Estimates, from a fitted model

Columns: ML-estimated static dielectric constant; ML-estimated average atomic volume [Å³ per atom]; ML-estimated linear thermal expansion coefficient [10⁻⁶/K]
NdTiTaN6, 35 11.67 8.5
Li7CsSi2O8, 7.5 10.95 19.1
Ca0.27Sr0.73MnO3, 40 11.23 11.5
Na0.5Rb0.5I, 6.0 41.8 42.0
Ti2MgCa2O7, 73 11.29 11.4
Na2Mn3.67Ni0.33O8, 11 11.32 13.1
TiSb2O7, 22 11.96 5.1
BaPtO3 (barium platinate), 15 14.78 11.1
Ba1.88Sr0.12YbNbCe0.018O6.036, 35 14.74 8.5
V3LaSr3O12, 11 14.62 8.4
MgMn4O8, 12 10.73 7.7
Fd-3m MgNd2Se4, 14 28.2 9.0
Be0.9Mg0.1O, 7.6 7.61 7.3
HoNbTiO6, 26 11.91 7.6
AlSr2SbO6, 16 11.68 9.0
RuS1.8Se0.2, 17 14.99 7.6
NbTiYO6, 25 11.96 7.9
Zn2Pr2SiO7, 14 12.93 9.2
ScYbO3, 23 12.00 8.3
Rb3N, 8 44.1 39.9
Al0.9In0.1N, 10 10.90 4.2
Ca5Nb2Ta2O15, 34 12.56 10.3
GaSr2SbO6, 17 12.14 9.9
MnMgY2O6, 17 10.95 9.8